Surrogate-model predictions

When Pa-3 MgTe2(110) on I-42d ZnSnP2(110) is calculated with surrogate r²SCAN+rVV10, the work of separation is 0.85 J/m².
We ran surrogate r²SCAN+rVV10 on a film of YGe$_3$(001) [Cmcm] on Rb$_2$Se$_3$(110) [Cmc2$_1$] (remark: this method failed a lab check: work of separation) and found that its work of separation is 0.79 J/m².
When a film of Bi$_2$Al$_4$O$_9$(010) [Pbam] on Sm$_2$O$_2$Se(01-11) [P-3m1] is calculated with surrogate r²SCAN+rVV10, the work of separation is 0.41 J/m².
When a film of SiC(110) [F-43m] on GeS(100) [Pnma] is calculated with surrogate r²SCAN+rVV10, the work of separation is 1.95 J/m².
We ran surrogate r²SCAN+rVV10 on P42/mnm ZnF2(100) on Pm-3m Rb3AuO(110) and found that its work of separation is 0.62 J/m².
We ran surrogate r²SCAN+rVV10 on a film of La(111) [Fm-3m] on Pa(101) [I4/mmm] and found that its work of separation is 2.49 J/m².
We ran surrogate r²SCAN+rVV10 on a film of SnO(001) [P4/nmm] on HfO$_2$(001) [P4$_2$/nmc] and found that its work of separation is 0.29 J/m².
When a film of Ta$_2$C(10-10) [P-3m1] on LaPd$_3$(110) [Pm-3m] is calculated with surrogate r²SCAN+rVV10, the work of separation is 4.29 J/m².
When CuZn(110) on B-ended Mo2B(001) (CuAl2 structure) is calculated with surrogate r²SCAN+rVV10 (remark: this method has passed no lab check, and failed one on pairs that react), the work of separation is 3.16 J/m².
When a film of RuAs$_2$(101) [Pnnm] on Na$_3$OCl(100) [Pm-3m] is calculated with surrogate r²SCAN+rVV10, the work of separation is 1.34 J/m².
When a film of Nb$_3$B$_2$(100) [P4/mbm] on NaF(100) [Fm-3m] is calculated with surrogate r²SCAN+rVV10 (remark: this method failed a lab check: work of separation), the work of separation is 0.98 J/m².
We ran surrogate r²SCAN+rVV10 on a film of Ti$_8$C$_5$(01-12) [R-3m] on SrS$_2$(001) [I4/mcm] (remark: this method failed a lab check: work of separation) and found that its work of separation is 3.22 J/m².
When I4/mcm Mo2B(001) on Pm-3m NbRh3(110) is calculated with surrogate r²SCAN+rVV10, the work of separation is 5.25 J/m².
When a film of MgO(100) [Fm-3m] on Al$_4$CO$_4$(010) [Cmc2$_1$] is calculated with surrogate r²SCAN+rVV10, the work of separation is 0.68 J/m².
We ran surrogate r²SCAN+rVV10 on a film of Cu(111) [Fm-3m] on Ti$_5$Si$_4$(101) [P4$_1$2$_1$2] and found that its work of separation is 3.15 J/m².
We ran surrogate r²SCAN+rVV10 on a film of YNi$_2$(100) [Fd-3m] on ZrO$_2$(110) [Fm-3m] (remark: this method failed a lab check: work of separation) and found that its work of separation is 2.02 J/m².
We ran surrogate r²SCAN+rVV10 on a film of Co(0001) [P6$_3$/mmc] on LaSn$_3$(111) [Pm-3m] and found that its work of separation is 2.81 J/m².
We ran surrogate r²SCAN+rVV10 on Rh(001) on an Al-terminated 211 MAX-structured Nb$_2$AlC(0001) substrate (remark: this method has passed no lab check, and failed one on pairs that react) and found that its work of separation is 5.77 J/m².
We ran surrogate r²SCAN+rVV10 on a film of La$_2$Zr$_2$O$_7$(110) [Fd-3m] on YF$_3$(101) [Pnma] and found that its work of separation is 0.69 J/m².
We ran surrogate r²SCAN+rVV10 on a film of YPd$_3$(111) [Pm-3m] on MoO$_2$(101) [P4$_2$/mnm] and found that its work of separation is 2.51 J/m².
We ran surrogate r²SCAN+rVV10 on a film of TmIn$_3$(100) [Pm-3m] on CdCN$_2$(01-12) [R-3m] (remark: this method failed a lab check: work of separation) and found that its work of separation is 1.1 J/m².
When a film of Ir$_3$Ge$_7$(110) [Im-3m] on BaBiO$_3$(111) [C2/m] is calculated with surrogate r²SCAN+rVV10 (remark: this method failed a lab check: work of separation), the work of separation is 2.14 J/m².
We ran surrogate r²SCAN+rVV10 on Pm-3m SrHg(111) on Pnma LaRhO3(110) (remark: this method failed a lab check: work of separation) and found that its work of separation is 2.66 J/m².
We ran surrogate r²SCAN+rVV10 on a film of NbAs(001) [I4$_1$md] on ScBO$_3$(10-14) [R-3c] (remark: this method failed a lab check: work of separation) and found that its work of separation is 1.52 J/m².